Machine-learning estimates, not calculations

ML-predicted r²SCAN+rVV10 run on Fd-3m LaNi2(111) on P21/m HfSe3(001) (remark: this method failed a lab check: work of separation) finished: interfacial work of separation = 1.67 J m-2
ML-predicted r²SCAN+rVV10 run on C15 YRh2(110) grown on tetragonal Ba2ZnN2(001) (remark: this method failed a lab check: work of separation) finished: interfacial work of separation = 1.89 J m-2
ML-predicted r²SCAN+rVV10 run on cubic PdCu3(111) grown on hexagonal Ru(10-10) finished: interfacial work of separation = 4.46 J m-2
ML-predicted r²SCAN+rVV10 run on tetragonal TiAl3(101) grown on cubic Ca3SnO(100) (remark: this method failed a lab check: work of separation) finished: interfacial work of separation = 1.24 J m-2
ML-predicted r²SCAN+rVV10 run on rock-salt InTe(110) grown on hexagonal Ti3Se4(10-10) finished: interfacial work of separation = 1.03 J m-2
ML-predicted r²SCAN+rVV10 run on orthorhombic Bi2GeO5(110) grown on tetragonal SrO2(001) finished: interfacial work of separation = 0.46 J m-2
ML-predicted r²SCAN+rVV10 run on I4/mmm WSi2(110) on Fm-3m CeO2(111) (remark: this method failed a lab check: work of separation) finished: interfacial work of separation = 1.73 J m-2
ML-predicted r²SCAN+rVV10 run on hexagonal NiAs(10-10) grown on orthorhombic Te2SO7(010) (remark: this method failed a lab check: work of separation) finished: interfacial work of separation = 0.11 J m-2
ML-predicted r²SCAN+rVV10 run on bcc Ta(110) grown on tetragonal AgAlS2(101) (remark: this method failed a lab check: work of separation) finished: interfacial work of separation = 2.39 J m-2
ML-predicted r²SCAN+rVV10 run on monoclinic Nb2Se(001) grown on CsCl-type TlCl(110) (remark: this method failed a lab check: work of separation) finished: interfacial work of separation = 0.52 J m-2
ML-predicted r²SCAN+rVV10 run on cubic Fe(110) grown on cubic Ar(100) (remark: this method failed a lab check: work of separation) finished: interfacial work of separation = 0.12 J m-2
ML-predicted r²SCAN+rVV10 run on TaSi2(0001) covered by Sr(111) (remark: this method has passed no lab check, and failed one on pairs that react) finished: interfacial work of separation = 1.93 J m-2
ML-predicted r²SCAN+rVV10 run on L12 NbRh3(100) grown on hexagonal LaGa2(0001) finished: interfacial work of separation = 3.86 J m-2
ML-predicted r²SCAN+rVV10 run on Re(0001) on WSi2(110) (molybdenum disilicide structure) (remark: this method has passed no lab check, and failed one on pairs that react) finished: interfacial work of separation = 4.78 J m-2
ML-predicted r²SCAN+rVV10 run on bcc Mo(110) grown on hexagonal MnAs(10-10) finished: interfacial work of separation = 2.91 J m-2
ML-predicted r²SCAN+rVV10 run on tetragonal YSi2(103) grown on rhombohedral Ti5Al2C3(0001) finished: interfacial work of separation = 3.6 J m-2